C18H20CuCl4O6 [P-1, triclinic]
functional: ML-r²SCAN+rVV10
vibrational Helmholtz free energy at 298 K: 178 meV/atom

TiRuGa [I4mm, tetragonal]
functional: ML-r2SCAN
Im ε_inter at ħω = 1.5 eV: 20.2

SrThSe3 [R-3m, rhombohedral], neutral vacant selenium site (Va_{Se})
functional: ML-r2SCAN
vacancy-induced Δμ_tot: 0.005 μB

Ca3GeO [Imma, orthorhombic], neutral vacant calcium site (Va_{Ca}), Ca-rich
functional: ML-r2SCAN
formation energy of the unrelaxed defect: 2.57 eV